# Predictions of a model fitted to DFT for known or invented materials (not calculations)

| Formula | Symmetry | System | Theory | Remark | Result |
|---|---|---|---|---|---|
| Ca5Ga6O14 | Cmc2_1 | manganese atom occupying a gallium lattice site | ML-r2SCAN with HSE06 band edges | further charges may be stable | transition level above valence band (0/-1) 3.7 eV |
| DyFeO6SrTa(001) | P2_1 | - | ML-r2SCAN+U | - | surface energy 1.2 J/m2 |
| MnPd6Rh | Pm | - | ML-DFT (r2SCAN) | - | shear modulus 59 GPa |
| GdPt2Ir3 | P6/mmm | (20-21) surface | ML-DFT (r2SCAN) | - | work function 4.6 eV |
| tin (100) [I4_1/amd] deposited on lead fluoride (111) [Fm-3m] | - | - | ML-r2SCAN+rVV10 | this method failed a lab check | work of separation 0.4 J/m² |
| MgSe/AlAs0.5Sb0.5 on MgSe(110) | - | - | ML-HSE06+SOC | this method failed a lab check | electron barrier from the first layer into the second 0.1 eV |
| Zr2In2Al | Immm | (013) surface | ML-DFT (r2SCAN) | - | work function 4.1 eV |
| amorphous Sn40Si34Mg26 oxide | - | - | ML-r2SCAN+rVV10 | a learned potential made the glass | density 4.4 g/cm³ |
| BeGeNa2Se4 | Pca2_1 | - | ML-DFT (r2SCAN) | - | electron effective mass 0.8 m_e |
| non-crystalline ScTeSe (atomic ratio Sc:Te:Se = 35:18:47) | - | - | ML-r2SCAN+rVV10 | a learned potential made the glass | Young's modulus 42 GPa |
| Bi32Ca15GeO64 | C2/m | - | ML-r2SCAN+rVV10 | - | shear modulus 28 GPa |
| solid solution of phosphorus in nickel at a temperature of 750 K | - | - | ML-DFT (r2SCAN) | - | free energy of segregation to grain boundaries -1.0 eV |
| Al6IrN4(114) | I4/mmm | - | ML-DFT (r2SCAN) | - | surface energy 1.7 J/m2 |
| Ca2F6Zn | I4/mmm | - | ML-r2SCAN+rVV10 | - | bulk modulus 97 GPa |
| La10Se19 | P4_2/n | iodine atom occupying a selenium lattice site, in the growth regime where the defect forms most readily | ML-r2SCAN+rVV10 with HSE06 band edges | further charges may be stable | formation energy with Fermi level in mid gap 0.8 eV |
| non-crystalline Sn–Zn–In–O (17.6 at.% Sn, 17.2 at.% Zn, 5.2 at.% In and 60.1 at.% O) | - | - | ML-r2SCAN+rVV10 | a learned potential made the glass | Young's modulus 115 GPa |